Estimates, from a fitted model

For each compound: ML-estimated second-order elastic constant C12 [GPa]; ML-estimated mean atomic volume [Å^3]; ML-estimated shear modulus [GPa]; ML-estimated θ_D [K]
S3Ag: 17.5, 22, 11, 200
Hf6Pd0.72Al6.28: 68, 18.3, 75, 340
NiF1.5Br0.5: 58, 14.4, 29, 320
AlCoNi2: 153, 11.5, 73, 440
CsBaH3: 7.0, 25, 11, 180
Ti5B2Sb: 84, 14.6, 100, 520
Nb0.96Re0.04 (Im-3m): 134, 17.9, 39, 280
Mg0.97Ca0.03O2H2: 42.3, 8.3, 37, 580
Ba3Mo2O9: 53, 15.2, 25, 280
Co0.9Rh0.1: 158, 11.5, 80, 430
Li2CdI4: 10.6, 34, 6.9, 130
F2: 3.57, 15.2, 3.5, 160
ZrN0.8178B0.0522: 119, 12.9, 130, 560
TbB2Mo: 97, 13.1, 120, 520
Bi0.7Sb0.3: 25.3, 34, 15, 140
RbSbO3: 58, 16.2, 35, 340
Lu3Mn3Ga2H: 38.7, 17.4, 56, 290
Na2La2Co3Sn3O13: 98, 12.3, 66, 440
KAg: 11.3, 35, 5.7, 140
Ta3P7: 74, 15.5, 120, 490
Ni0.7O0.3: 142, 10.0, 62, 390
Y7AgTe2Au2: 44.5, 27, 28, 200
PbZn0.31Nb0.69O3: 80, 13.6, 49, 310
Be2Ge: 43.7, 12.4, 100, 710
LuB2Ni2O: 133, 10.5, 90, 420
Ba0.9Sr0.1As: 25.1, 35, 19, 200
TaAl0.1C0.9: 169, 11.6, 170, 490
Cu2TiGa (Fm-3m): 124, 13.5, 57, 350
KPr: 9.0, 53, 4.4, 120
YInSO6: 85, 12.4, 47, 440
Zn0.74Ga0.0108Fe0.1692Mg0.08Al2O4 (Fd-3m): 171, 9.5, 100, 760
Sc2Fe3Pt3O12: 144, 11.0, 68, 430